Pt(111) on KTaO3(110) (cubic perovskite structure)
functional: ML-r2SCAN+rVV10
remark: this method failed a lab check
work of adhesion (at most twice the metal's surface energy): 0.9 J/m²

ZnO(101̄0)–Al₃Sc(111) interface
functional: ML-r2SCAN+rVV10
remark: this method failed a lab check
work of adhesion (at most twice the metal's surface energy): 1.8 J/m²